{"compound": "Ag₃Sc₂NdCa₃O₉", "space_group": "P2₁/m", "system": "vacant Ag site", "method": "ML-r2SCAN with HSE06 band edges", "remark": "further charges may be stable; 4f levels left out", "transition level above valence band (0/-1) [eV]": 0.50}
{"compound": "PdZn₁₇HgTe₁₈", "space_group": "Pmn2₁", "system": "vacant Te site", "method": "ML-DD-RSH-CAM", "remark": "further charges may be stable", "transition level above valence band (0/-1) [eV]": 1.37}
{"compound": "Bi2Se6O21", "space_group": "P-1", "system": "B on O's site", "method": "ML-hybrid DFT (HSE06)", "remark": "further charges may be stable", "transition level above valence band (0/-1) [eV]": 2.85}
{"compound": "Al₃Ca₃SbGe₂O₁₄", "space_group": "P321", "system": "Co incorporated on the Al sublattice", "method": "ML-DD-RSH-CAM", "remark": "further charges may be stable", "transition level above valence band (0/-1) [eV]": 4.10}